Task: estimate the ML-r2SCAN+rVV10 result for Sr3Te2Se in P-3m1 (remark: without LO-TO splitting).
Answer: maximum zone-center phonon frequency (no LO-TO splitting) 170 cm-1

Q: What does ML-HSEsol give for Cs16BaSn7I8At24 in Cm?
A: The estimated electronic band gap is 1.81 eV.

Q: What does ML-r2SCAN meta-GGA give for Si7N8P in F-43m, cubic?
A: The rigidity modulus is 143 GPa.

Q: What does ML-r2SCAN meta-GGA give for HgAg2SiTe4 in P-1, triclinic?
A: The ε∞ is 10.8.

Task: estimate the ML-r2SCAN meta-GGA result for a dilute Ga solute in Ta in Im-3m.
Answer: enthalpy of solution from the pure element -0.40 eV

Task: estimate the ML-r2SCAN meta-GGA result for Lu(SO4)(OH) in C2/c.
Answer: effective hole mass 4.1 mₑ

Q: What does ML-RPBE give for the (10-11) surface of Sr3Pt4Ga in R3?
A: The carbon adsorption energy calculated with the RPBE functional is 3.08 eV.

Task: estimate the ML-r2SCAN and r2SCAN+rVV10 result for Eu2Tl2Br3Cl3 in Cmcm.
Answer: static dielectric constant κ 11.1